Estimates, from a fitted model

ML-estimated band gap [electron volts]:
Cd0.38Hg0.62Te | 0.31
Ba1 F1 S1 Zn1 | 3.1
B5 Cd4 Cs1 Te12 | 1.8
H4Br0.95Cl0.05N | 5.6
AgInAs0.1P1.9Se6 | 1.7
As4 Ni3 O18 Sn1 Y2 | 3.5
Eu0.9Ba0.1H2 [Pnma] | 1.8
Cs1 O14 P4 Sb1 Zn3 | 4.9
Sc0.97Y0.03CuCa0.05O2 | 3.9
Ge1 In2 Te1 | 0.37
P2 S8 Sr1 Ti1 | 1.8
Cr1 Sn1 Te3 | 0.20
CuSnEu1.2Mn0.8O6 | 1.8
Mg1 Sb2 Sr2 | 1.2
I2 Sm1 | 1.7
CuSc2S4 | 1.1
FeAsO [P21/c] | 0.45
Cu2NiSn0.5Ge0.5Se4 | 1.1
In2 Se4 Sr1 [Fddd] | 2.4
Ge2 Te3 | 1.0
Br1 Cl3 O4 Sb4 [P4/nmm] | 3.1
MgAl2Se4 | 3.5
Gd1 O8 Tm1 V2 | 3.6
As3 Cr4 Cu2 S20 Sm3 | 1.2
K3Bi1.3Sb0.7Br9 [P-3m1] | 2.4
Ag2 S4 Zn3 | 2.4
SrCe0.9Y0.1O2.975 | 3.8
Fe0.75Mn0.25I2 | 4.2
Mg3TeBi2O9 | 3.0
AgHf2(AsO4)3 | 4.4
Na3NdP2S8 | 3.0
Sr3SbPS2O10 | 4.1